Surrogate-model predictions

Formula & Space group & System & Method & Remark & Result \\
\hline
m-HfO2 & - & In on Hf's site next to interstitial N & ML-predicted HSE06 & shallow levels aren't counted & ε(-2/-4) − E_V 3.92 eV \\
rhombohedral LaAlO3 & - & Br on O's site next to Mn on Al's site & estimated HSE06 & - & complex binding energy, Br_O(+1) + Mn_Al(+1) → Br_O–Mn_Al(+2) 0.3 eV \\
α-Al2O3 & - & 1NN complex of I substituting for O with interstitial H & ML-estimated HSE06 & - & binding energy for I_O(+1) + H_i(+1) → I_O–H_i(+2) 0.22 eV \\
CuAu-I ordered InGaAs2 & - & Be_Ga-Si_As pair, an ordered alloy & surrogate HSE06 & - & pair binding energy (Be_Ga(-1) + Si_As(-1) → Be_Ga–Si_As(-2)) -0.56 eV \\
rutile GeO2 & P42/mnm & nearest-neighbor pair of interstitial Fe and substitutional Se on the O sublattice & ML-HSE06 & shallow levels aren't counted & transition level above valence band (+3/+2) 0.75 eV \\
zinc-blende InP & - & C on P's site next to Ge on In's site & ML-HSE06 & - & neutral binding energy 1.82 eV \\
wurtzite AlN & - & Be on Al's site next to In on Al's site & ML-HSE06 & shallow levels aren't counted & CBM-referenced depth of ε(0/-1) 4.57 eV \\
AlAs & F-43m & vacancy-mediated selenium diffusion, zinc-blende, on As's site, paired with a vacancy of As, charge -2 & surrogate HSE06 & - & diffusion barrier 2.94 eV \\
zinc-blende ZnTe & - & first-neighbour pair formed by Y on the Zn sublattice and an interstitial K atom & ML-HSE06 & - & energy lowering upon pairing, Y_Zn(+1) + K_i(+1) → Y_Zn–K_i(+2) -0.16 eV \\
4H-SiC & - & single B atom replacing Si as a nearest neighbour of the Cr interstitial & ML-HSE06 & shallow levels aren't counted & CBM-referenced depth of ε(+1/0) 1.39 eV \\
beta-Ga2O3 & C2/m & Li_i defect and a single Li interstitial on neighbouring sites & estimated HSE06 & - & complex binding energy with E_F at the host's own trapped hole's level -0.19 eV \\
zinc-blende GaAs & - & complex of a Se atom occupying an As site and the As vacancy & surrogate HSE06 & - & binding energy evaluated at the valence band's top -0.18 eV \\